Estimates for ideal, clean interfaces

* HfO2(110) [Pca2_1]/monoclinic HfS3(001): ML-predicted r²SCAN+rVV10 work of interfacial separation 0.67 J/m2
* Cmcm TiSi2(001) on Pnma Sr2Sn(101): ML-predicted r²SCAN+rVV10 (remark: this method failed a lab check: work of separation) work of interfacial separation 1.45 J/m2
* hexagonal CuI(10-10)/tetragonal ZrGeO4(112): ML-predicted r²SCAN+rVV10 work of interfacial separation 0.38 J/m2
* cubic InSb(110)/cubic KMgF3(100): ML-predicted r²SCAN+rVV10 work of interfacial separation 0.19 J/m2
* hexagonal ZrB2(0001)/rhombohedral Ba3V2O8(0001): ML-predicted r²SCAN+rVV10 (remark: this method failed a lab check: work of separation) work of interfacial separation 0.44 J/m2
* tetragonal Ca3BN3(110)/rhombohedral AlF3(0001): ML-predicted r²SCAN+rVV10 work of interfacial separation 1.29 J/m2
* P-62m Pd2Si(10-10) on P-62m Pt2Ge(10-11): ML-predicted r²SCAN+rVV10 work of interfacial separation 3.09 J/m2
* P63/mmc NbSe2(0001) on Pm-3m BaZrO3(100): ML-predicted r²SCAN+rVV10 (remark: this method failed a lab check: work of separation) work of interfacial separation 0.57 J/m2
* cubic PbS(100)/tetragonal Na4OI2(001): ML-predicted r²SCAN+rVV10 work of interfacial separation 0.24 J/m2
* Pm-3m VIr3(100) on Pm-3m Ti3AlN(100): ML-predicted r²SCAN+rVV10 work of interfacial separation 5.08 J/m2
* cubic KF(100)/trigonal PbSb2O6(10-12): ML-predicted r²SCAN+rVV10 work of interfacial separation 0.58 J/m2
* cubic Pd3Sn(111)/trigonal GaAsO4(0001): ML-predicted r²SCAN+rVV10 (remark: this method failed a lab check: work of separation) work of interfacial separation 1.34 J/m2
* Al3Sc(111)/HfO2(001) (tetragonal zirconia structure) interface: ML-predicted r²SCAN+rVV10 (remark: this method failed a lab check: a work of adhesion's change between two substrates) work of separation (WoS) 1.27 J/m2
* tetragonal AgGaSe2(101)/monoclinic AlWO4(20-1): ML-predicted r²SCAN+rVV10 work of interfacial separation 0.73 J/m2
* cubic V(110)/cubic Cs2SnCl6(110): ML-predicted r²SCAN+rVV10 (remark: this method failed a lab check: work of separation) work of interfacial separation 1.51 J/m2
* cubic PtAl(111)/cubic Au(100): ML-predicted r²SCAN+rVV10 work of interfacial separation 2.87 J/m2
* TaN(10-10) [P-6m2]/tetragonal TaP(103): ML-predicted r²SCAN+rVV10 work of interfacial separation 1.04 J/m2
* cubic LaSe(100)/cubic BeS(100): ML-predicted r²SCAN+rVV10 (remark: this method failed a lab check: work of separation) work of interfacial separation 1.15 J/m2
* Ca(111)/PdSi(111) (MnP structure) interface: ML-predicted r²SCAN+rVV10 (remark: this method has passed no lab check, and failed one on pairs that react) work of separation (WoS) 2.39 J/m2
* cubic Mo3Si(111)/tetragonal MnAl(001): ML-predicted r²SCAN+rVV10 work of interfacial separation 4.37 J/m2
* hexagonal YbSi2(10-11)/orthorhombic LaGaO3(001): ML-predicted r²SCAN+rVV10 (remark: this method failed a lab check: work of separation) work of interfacial separation 1.68 J/m2
* cubic CsBr(110)/tetragonal Cu2HgSiTe4(110): ML-predicted r²SCAN+rVV10 work of interfacial separation 0.4 J/m2
* tetragonal Ta2B(101)/tetragonal CuInSe2(101): ML-predicted r²SCAN+rVV10 (remark: this method failed a lab check: work of separation) work of interfacial separation 2.67 J/m2
* Fm-3m VH2(111) on R-3m RbTbS2(0001): ML-predicted r²SCAN+rVV10 (remark: this method failed a lab check: work of separation) work of interfacial separation 0.23 J/m2